These calculated values have been blurred a little, so none is exact

| compound | symmetry | case | functional | binding energy of the pair in charge state -2 [eV] |
|---|---|---|---|---|
| monoclinic HfO2 | P21/c | In_Hf-H_i pair | approximate HSE06 | -0.03 |